Surrogate-model predictions

Q: What does estimated r2SCAN+rVV10 give for hexagonal TlInS2(0001) on top of trigonal SrMg2As2(0001)?
A: The work of interfacial separation is 0.31 J/m2.

Q: What does estimated r2SCAN+rVV10 give for hexagonal YGa2(10-11) on top of trigonal Ge2As2Te5(0001) (remark: this method failed a lab check: work of separation)?
A: The work of interfacial separation is 0.84 J/m2.

Q: What does estimated r2SCAN+rVV10 give for fcc Ag(100) on top of hexagonal Si3N4(10-10) (remark: this method failed a lab check: work of separation)?
A: The work of interfacial separation is 1.51 J/m2.

Task: estimate the estimated r2SCAN+rVV10 result for MAX-phase Ti2AlN(0001) on top of tetragonal Ta3B2(110).
Answer: work of interfacial separation 5.41 J/m2